Compound & Space group & Case & Method & Phonon frequency below which 50% of the heat is carried [1/cm] \\
\hline
Zn$_{7}$As$_{10}$ & #43 & at T = 300 K & ML-DFT-r2SCAN & 24.9 \\
BeZnIr$_{2}$F$_{12}$ & #5 & at T = 300 K & ML-r2SCAN+U & 40.8 \\
Y$_{3}$AlVCrO$_{9}$ & #148 & at T = 300 K & ML-r2SCAN+U & 73.9 \\
BiMg$_{3}$(BO$_{3}$)$_{4}$ & #5 & at T = 300 K & ML-r2SCAN+U & 70.0 \\
InTiTaO$_{6}$ & #163 & at T = 300 K & ML-DFT-r2SCAN & 59.2 \\
BaMg$_{3}$O$_{4}$ & #190 & at T = 300 K & ML-DFT-r2SCAN & 86.8 \\
ordered In$_{0.25}$Sc$_{0.75}$N & #12 & at T = 300 K & ML-DFT-r2SCAN & 88.0 \\
Sr$_{8}$Ta$_{6}$Mn$_{10}$O$_{33}$ & #64 & at T = 300 K & ML-r2SCAN+U & 45.3 \\
SrCdSiS$_{4}$ & #82 & at T = 300 K & ML-r2SCAN+rVV10 & 30.5 \\
AgScHfO$_{4}$ & #26 & at T = 300 K & ML-DFT-r2SCAN & 89.3 \\
NaSc2GaAg2Te6 & No. 19 & at T = 300 K & ML-r2SCAN+rVV10 & 20.8 \\
Li$_{3}$Al(BO$_{3}$)$_{2}$ & #2 & at T = 300 K & ML-DFT-r2SCAN & 73.6 \\
Ba$_{2}$Ca$_{2}$BiSbSe & #63 & at T = 300 K & ML-r2SCAN+rVV10 & 37.6 \\
ZnTcO$_{3}$F$_{3}$ & #31 & at T = 300 K & ML-DFT-r2SCAN & 47.6 \\
Ti2Cu6Cl2O4F11 & P-1 & at 300 K & ML-DFT-r2SCAN & 48.8 \\
RbZnCu2SnRhS6 & P21/c & at 300 K & ML-DFT-r2SCAN & 36.9 \\
Na3AsO3S & R3c & at 300 K & ML-DFT-r2SCAN & 46.6 \\
InSiTe & #166 & at T = 300 K & ML-r2SCAN+rVV10 & 47.3 \\
SrHfGe2O7 & C2 & at 300 K & ML-DFT-r2SCAN & 64.9 \\
GeTe$_{2}$ & #122 & at T = 300 K & ML-r2SCAN+rVV10 & 29.5 \\
Sr5Se4S & Immm & at 300 K & ML-r2SCAN+rVV10 & 60.7 \\
ZnNiSiO$_{4}$ & #13 & at T = 300 K & ML-r2SCAN+U & 65.4 \\
BaSnTeO$_{6}$ & #5 & at T = 300 K & ML-DFT-r2SCAN & 56.1 \\
ScTa$_{3}$(PO$_{4}$)$_{6}$ & #146 & at T = 300 K & ML-DFT-r2SCAN & 62.1 \\